Approximate values: calculated results with some random noise added.

The approximate r2SCAN+rVV10 with HSE06 band edges prediction for the conduction band offset Ec(WTeS) − Ec(MoSi₂N₄) of a bilayer with WTeS on top of MoSi₂N₄ is about -0.63 eV.
If approximate r2SCAN+rVV10 with HSE06 band edges is used for P4/nmm LaOF(100) on Aea2 Si2CN4(100), the resulting conduction band offset Ec(LaOF) − Ec(Si₂CN₄) is about 0.08 eV.
If you need the p-type Schottky barrier for Fd-3m LuIr2(111) on F-43m CdTe(110) (remark: this method failed a lab check: a barrier's change between two metals on one substrate), approximate r2SCAN+rVV10 with HSE06 band edges gives about 1.9 eV.
For a system consisting of diffusion of interstitial Co in rutile TiO₂ (triply positive) (remark: 1 of the search's elastic bands or relaxations gave no result, which could hide a lower path; The test that the top is a first-order saddle didn't settle; At the highest saddle the closed shell isn't the lowest electronic state; If the spin changes on the way, to 2 unpaired electrons, the barrier in r2SCAN could be as low as 1.09 eV; If the spin changes on the way, to 2 unpaired electrons, the barrier in HSE06 could be as low as 0.88 eV; If the spin changes on the way, to 4 unpaired electrons, the barrier in r2SCAN in the smaller cell could be as low as 1.37 eV), the approximate r2SCAN 3D migration energy Em (upper bound) is about 2.18 eV.
In the approximate r2SCAN description of Ge at the La position complexed with H at an interstitial site in hexagonal La₂O₃ (P-3m1) (remark: the host may rearrange around Ge_La–H_i(0)), the (2+/0) CTL above the VBM is 2.0 eV.
What does approximate HSE06 give for the complex binding energy (neutral defects, isolated defects minus complex) of the N vacancy complexed with H at an interstitial site in sinoite (Si₂N₂O) (remark: v_N–H_i(0) can rearrange into a lower defect; v_N–H_i can rearrange into a lower defect; v_N(0) can rearrange into a lower defect; v_N can rearrange into a lower defect)? 3.90 eV.
The entry for diffusion of Ni-site Ru via Ni vacancies in Ni records the approximate r2SCAN vacancy formation energy (Evf) as 1.7 eV.
Density functional theory with approximate r2SCAN puts the migration energy (Em) for three-dimensional transport for diffusion of Si-site Se via Si vacancies in Si (net charge 0, unpaired electrons: 2) (remark: If the spin changes on the way, to 0 unpaired electrons, the barrier in r2SCAN could be as low as 2.00 eV; If the spin changes on the way, to 0 unpaired electrons, the barrier in HSE06 could be as low as 2.01 eV) at 2.2 eV.
